Machine-learning estimates, not calculations

| Crystal | Theory | Remark | Work of separation (WoS) [J m⁻²] |
|---|---|---|---|
| hexagonal CuS (0001) on top of tetragonal Nb21S8 (110) | surrogate r2SCAN+rVV10 | - | 4.32 |
| hexagonal TaB2 (0001) on top of triclinic Ca2V2O7 (100) | surrogate r2SCAN+rVV10 | this method failed a lab check: work of separation | 2.37 |
| monoclinic Ni3Sn4 (001) on top of trigonal La2O3 (0001) | surrogate r2SCAN+rVV10 | this method failed a lab check: work of separation | 0.79 |
| tetragonal MoB (001) on top of rhombohedral Bi2Te3 (0001) | surrogate r2SCAN+rVV10 | this method failed a lab check: work of separation | 0.87 |
| hexagonal Mg (10-10) on top of hexagonal BeO (0001)A | surrogate r2SCAN+rVV10 | this method failed a lab check: work of separation | 1.56 |
| face-centered cubic Au (111) on top of monoclinic Pd5B2 (201) | surrogate r2SCAN+rVV10 | - | 2.66 |
| Pm-3m VTc(110) on Ia-3 Tm2O3(110) | surrogate r2SCAN+rVV10 | this method failed a lab check: work of separation | 2.31 |
| Pnnm PtGe2(010) on P4/mmm TaRu(101) | surrogate r2SCAN+rVV10 | - | 3.23 |